Estimated by a model fitted to DFT

crystal  space group  system  theory  migration barrier [eV]
polar orthorhombic HfO$_{2}$  -  interstitial iron diffusion, q=+1  surrogate DFT-HSE06  2.27
ZrO2  P21/c  Ru migration by the interstitial mechanism, monoclinic, charge +3  ML-DFT-HSE06  3.22
Si  Fd-3m  B migration by the vacancy mechanism, diamond-cubic, on Si's site, paired with a vacancy of Si, charge +1  estimated DFT-HSE06  2.13
β-Ga$_{2}$O$_{3}$  -  interstitial iodine diffusion, q=+3  surrogate DFT-r2SCAN  0.86
corundum Al$_{2}$O$_{3}$  -  aluminum-vacancy-assisted migration of aluminum-site cadmium, q=-4  ML-estimated DFT-HSE06  2.45
NiSi2  Fm-3m  Sn migration by the vacancy mechanism, fluorite-type, on Ni's site, paired with a vacancy of Ni  ML-predicted DFT-r2SCAN  3.64
YOF  R-3m  Sb migration by the interstitial mechanism, rhombohedral, charge +5  ML-predicted DFT-r2SCAN  3.12
3C-SiC  -  silicon-vacancy-assisted migration of silicon-site sulfur, q=+2  ML-DFT-r2SCAN  5.62